Task: estimate the ML-r²SCAN result for Ca4ZrAs4 (Pmna).
Answer: high-frequency dielectric constant ε_∞ (r2SCAN) 8.0

Task: estimate the ML-r2SCAN+rVV10 result for the (001) surface of MoSbO5 (Pc).
Answer: ionization potential (IP) 6.95 eV

Task: estimate the ML-r2SCAN+rVV10 with HSE06 band edges result for TbMg(100) (Pm-3m) deposited on Si3Ge(210) (P-4m2) [diamond structure (310)] (remark: this method failed a lab check; 4f levels left out).
Answer: electron injection barrier 0.35 eV

Task: estimate the ML-r2SCAN+rVV10 result for glassy Al0.57Hf0.24Ta0.19Ox (remark: a learned potential made the glass).
Answer: tensile modulus 142 GPa

Q: What does ML-r2SCAN+rVV10 with HSE06 band edges give for ZnGa2Te4(100) (I-4) on a CdSe(10-10) (P63mc) substrate?
A: The hole barrier from the film into the substrate is 0.33 eV.

Q: What does ML-r²SCAN give for Th2TiO6 (thorium titanium oxide) (No. 129)?
A: The effective mass of electrons is 3.4 m_0.

Task: estimate the ML-HSE06 with spin–orbit coupling result for the GeSn (9.375% Sn)–SiSn (3.125% Sn) heterointerface, (110) orientation, at the in-plane lattice constant of GaAs (remark: this method failed a lab check).
Answer: electron barrier from the first layer into the second layer -0.26 eV

Q: What does ML-r²SCAN give for WO4 (tungsten oxide) (No. 87)?
A: The shear modulus of elasticity is 42.5 GPa.

Q: What does ML-r2SCAN+rVV10 with HSE06 band edges give for SrSb2O6(11-20) (P-31m) on an YOF(0001) (R-3m) substrate, coincidence cell 3?
A: The hole barrier from the film into the substrate is -0.91 eV.

Task: estimate the ML-r²SCAN result for C3H6O2 (No. 62).
Answer: bulk modulus B_0 11.5 GPa

Task: estimate the ML-r2SCAN+U result for VWSb2O8 (No. 65).
Answer: effective mass of electrons 1.36 m_0

Task: estimate the ML-r²SCAN result for Zr in dilute solid solution in face-centered cubic metallic silver.
Answer: solution energy referenced to the solute's elemental chemical potential 0.39 eV

Task: estimate the ML-r2SCAN+rVV10 result for Tl(0001)/Ti-ended 211 MAX-structured Ti2GaC(0001) (remark: this method failed a lab check).
Answer: W_sep 2.44 J m⁻²

Task: estimate the ML-HSE06 result for SmGd3O6 (samarium gadolinium oxide) (No. 205) (remark: 4f levels left out).
Answer: predicted band gap 5.20 eV

Q: What does an ML model of a learned potential give for glassy Ge–Si–Te–Se (45 at.% Ge, 17 at.% Si, 14 at.% Te and 24 at.% Se)?
A: The mass density is 4.46 g cm⁻³.

Q: What does ML-r²SCAN give for Sr4Sc15Zn10Sn24Pt12 (Immm)?
A: The shear modulus of elasticity is 45.7 GPa.